At the ML-HSE06 hybrid DFT level, Al_Sn in ZnSn₂O₅ (Cmcm, No. 63) (remark: further charges may be stable) shows a (0/−) charge transition level above the VBM of 0.82 eV.
At the ML-r2SCAN with HSE06 band edges level, Li_Sr in SrLaMgTaO₆ (Pc, No. 7) (remark: further charges may be stable) shows a (0/−) charge transition level above the VBM of 1.06 eV.
At the ML-HSE06 hybrid DFT level, As_C in SrC₄(PO₄)₆ (R3̄, No. 148) (remark: further charges may be stable) shows a (0/−) charge transition level above the VBM of 3.69 eV.
According to ML-HSE06 hybrid DFT, Te_Al in In₃AlTe₆ (Cmc2₁, No. 36) (remark: further charges may be stable) has a (0/−) charge transition level above the VBM of 0.64 eV.
At the ML-HSE06 hybrid DFT level, O_F in C₈H₄F₃N (P2₁/c, No. 14) (remark: further charges may be stable) shows a (0/−) charge transition level above the VBM of 1.91 eV.
According to ML-r2SCAN+rVV10 with HSE06 band edges, La on Si's site in La3CoSiS7 (P-1) (remark: further charges may be stable) has a (0/−) charge transition level above the VBM of 0.55 eV.
At the ML-r2SCAN with HSE06 band edges level, Sr vacancy in SrGa2O4 (C2) (remark: further charges may be stable) shows a (0/−) charge transition level above the VBM of 1.27 eV.
According to ML-HSE06 hybrid DFT, O_F in SrSb₂F₁₂ (P1̄, No. 2) (remark: further charges may be stable) has a (0/−) charge transition level above the VBM of 4.19 eV.
At the ML-r2SCAN meta-GGA level, Ga_Pd in Ac₃PdO₆ (P1̄, No. 2) (remark: further charges may be stable) shows a (0/−) charge transition level above the VBM of 0.91 eV.
According to ML-HSE06 hybrid DFT, Cl_O in SrAu₂O₄ (I4₁/a, No. 88) (remark: further charges may be stable) has a (0/−) charge transition level above the VBM of 2.80 eV.
At the ML-DD-RSH-CAM level, Li_Sr in Sr₂InTaO₆ (C2/m, No. 12) (remark: further charges may be stable) shows a (0/−) charge transition level above the VBM of 1.84 eV.
At the ML-HSE06 hybrid DFT level, Oᵢ in K₂Al₆Zn₃O₁₆ (Fd3̄m, No. 227) (remark: further charges may be stable) shows a (0/−) charge transition level above the VBM of 1.82 eV.